orthorhombic Sr2SeF2 [Cmce, No. 64] was studied in ML-r²SCAN, where its predicted bandgap equals 3.32 eV. Within ML-HSE06, the (001) surface of orthorhombic BeInBO4 [Cmcm, No. 63] (from the bulk band edges) is found to have an ionization energy of 6.93 eV. Within ML-r²SCAN, tetragonal Sr4Nb3O10 [I4/mmm, No. 139] is found to have a ρ(300 K) of 20.3 μΩ·cm. rhombohedral Na3La3SnS8 [R-3m, No. 166] was studied in ML-r²SCAN+rVV10, where its shear elastic modulus equals 21.6 GPa.